{"formula": "monolayer SnSe on WSi2(110)", "xc": "ML-r²SCAN+rVV10", "unrelaxed work of separation [J/m²]": 1.54}
{"formula": "Zr3Ti4Zn6Co6Ag12", "sg": "Cmmm", "case": "(131) surface", "xc": "ML-r2SCAN meta-GGA", "surface energy [J/m²]": 1.47}
{"formula": "NaSrRhH6", "sg": "F-43m", "xc": "ML-GW (G0W0@r²SCAN)", "estimated band gap [eV]": 5.25}
{"formula": "Fm-3m Li2S(111) on Fm-3m PbS(110), fit 3", "xc": "ML-r²SCAN+rVV10 with HSE06 band edges", "valence offset (film less substrate) [eV]": -1.23}
{"formula": "RhGeTe", "sg": "Pbca", "case": "F on Te's site", "xc": "ML-r²SCAN with HSE06 band edges", "remark": "further charges may be stable", "transition level above valence band (+1/0) [eV]": 0.46}
{"formula": "NaCaTe2(HNO4)2(NO4)", "sg": "C2/c", "case": "(010) facet, from the bulk band edges", "xc": "ML-r²SCAN+U", "ionization potential [eV]": 7.34}
{"formula": "interface of GaAsSb (Sb fraction 0.25) with InAlAs (In fraction 0.25) grown on AlAs0.875Sb0.125(001)", "xc": "ML-HSE06+SOC", "remark": "this method failed a lab check", "hole barrier from the first layer into the second [eV]": 0.69}
{"formula": "Cmcm MgTi2O5(110) with a P21/c Ba2TiO4(001) overlayer", "xc": "ML-r²SCAN+rVV10", "remark": "this method failed a lab check", "work of separation [J/m²]": 0.98}